Surrogate-model predictions

With ML-estimated r²SCAN+rVV10, we obtain for the YbIn(111)/FePt(101) interface a work of separation of 2.63 J/m².
Calculations on Im-3m Na(111) on P4/mbm V3B2(110) with ML-estimated r²SCAN+rVV10 yield a work of separation of 1.71 J/m².
With ML-estimated r²SCAN+rVV10, we obtain for the V<sub>3</sub>Sb(110)/Mo<sub>3</sub>Te<sub>4</sub>(01-12) interface a work of separation of 3.02 J/m².
Calculations on the TiB(001)/ZrAl<sub>3</sub>(001) interface with ML-estimated r²SCAN+rVV10 yield a work of separation of 3.46 J/m².
Calculations on the NaF(100)/Ag<sub>2</sub>GeO<sub>3</sub>(001) interface with ML-estimated r²SCAN+rVV10 yield a work of separation of 0.49 J/m².
Calculations on Pm-3m ZrRu(110) on I4/mmm Ca4As2O(001) with ML-estimated r²SCAN+rVV10 (remark: this method failed a lab check: work of separation) yield a work of separation of 1.6 J/m².
Calculations on Pm-3m NdZn(100) on I-42d MgSiAs2(001) with ML-estimated r²SCAN+rVV10 (remark: this method failed a lab check: work of separation) yield a work of separation of 2.37 J/m².
Calculations on the Ni<sub>3</sub>Ge(111)/TiW(111) [bcc (111)] interface with ML-estimated r²SCAN+rVV10 yield a work of separation of 4.36 J/m².
Calculations on the Ir<sub>4</sub>Si<sub>5</sub>(10-1)/Rh(111) interface with ML-estimated r²SCAN+rVV10 yield a work of separation of 4.25 J/m².
With ML-estimated r²SCAN+rVV10, we obtain for Fm-3m Rh(100) on Ibam Na3AgO2(001) (remark: this method failed a lab check: work of separation) a work of separation of 1.13 J/m².
With ML-estimated r²SCAN+rVV10, we obtain for the Fe(110)/RuGa<sub>2</sub>(001) interface (remark: this method failed a lab check: work of separation) a work of separation of 4.17 J/m².
With ML-estimated r²SCAN+rVV10, we obtain for P-3m1 Nd2O2Se(0001) on P-31m PbSb2O6(11-20) a work of separation of 1.53 J/m².
Calculations on P-6m2 TaN(10-10) on I4/mmm SrGa4(112) with ML-estimated r²SCAN+rVV10 yield a work of separation of 1.33 J/m².
With ML-estimated r²SCAN+rVV10, we obtain for Pnma CaSnO3(001) on P42/mnm ZnF2(100) a work of separation of 2.03 J/m².
Calculations on F-43m ScPdSb(110) on Fm-3m Mg2Ge(110) with ML-estimated r²SCAN+rVV10 yield a work of separation of 1.99 J/m².
Calculations on the CuAl(11-2)/CuInSe<sub>2</sub>(101) interface with ML-estimated r²SCAN+rVV10 (remark: this method failed a lab check: work of separation) yield a work of separation of 1.28 J/m².
With ML-estimated r²SCAN+rVV10, we obtain for the Er(0001)/PtGe(001) interface a work of separation of 3.68 J/m².
Calculations on the AgLaOS(102)/Ba<sub>3</sub>Nb<sub>2</sub>O<sub>8</sub>(01-12) interface with ML-estimated r²SCAN+rVV10 yield a work of separation of 0.93 J/m².
With ML-estimated r²SCAN+rVV10, we obtain for the Ag(111)/ZnCl<sub>2</sub>(100) interface (remark: this method failed a lab check: work of separation) a work of separation of 0.77 J/m².
Calculations on P-421c Pd4Se(001) on P-43m Cu3VS4(100) with ML-estimated r²SCAN+rVV10 (remark: this method failed a lab check: work of separation) yield a work of separation of 1.88 J/m².
Calculations on the ZrMo<sub>2</sub>(110)/Ta<sub>2</sub>C(0001) interface with ML-estimated r²SCAN+rVV10 yield a work of separation of 4.67 J/m².
Calculations on Pm-3m ScAl3(111) on P63/mmc Os(0001) with ML-estimated r²SCAN+rVV10 yield a work of separation of 4.2 J/m².
Calculations on the LuRh<sub>2</sub>(100)/ErMg(110) interface with ML-estimated r²SCAN+rVV10 yield a work of separation of 3.43 J/m².
Calculations on the AlTi<sub>4</sub>N<sub>3</sub>(0001)/RbHoS<sub>2</sub>(0001) interface with ML-estimated r²SCAN+rVV10 (remark: this method failed a lab check: work of separation) yield a work of separation of 0.39 J/m².